## largely disordered Pt₃Lu electrode on a-HfO₂
ML-r2SCAN results
remark: a learned potential made the glass
unrelaxed work of separation: 3.06 J/m²

## FeLu electrode on a-HfSiO₄
ML-r2SCAN results
remark: a learned potential made the glass
unrelaxed work of separation: 2.31 J/m²

## CoPt electrode on a-HfSiO₄
ML-r2SCAN results
remark: a learned potential made the glass
unrelaxed work of separation: 0.94 J/m²

## Zn₃Cu electrode on a-HfSiO₄
ML-r2SCAN results
remark: a learned potential made the glass
unrelaxed work of separation: 0.45 J/m²

## YBi electrode on a-ZrO₂
ML-r2SCAN results
remark: a learned potential made the glass
unrelaxed work of separation: 2.06 J/m²

## crystalline Nb₃Pd electrode on a-SiO₂
ML-r2SCAN results
remark: a learned potential made the glass
unrelaxed work of separation: 2.03 J/m²

## crystalline TaZrC₂ electrode on a-Al₂O₃, with 4.5 interfacial O atoms per nm²
ML-r2SCAN results
remark: a learned potential made the glass
unrelaxed work of separation: 2.50 J/m²

## PbTa on amorphous SiO2
ML-r2SCAN results
remark: a learned potential made the glass
unrelaxed work of separation: 0.05 J/m²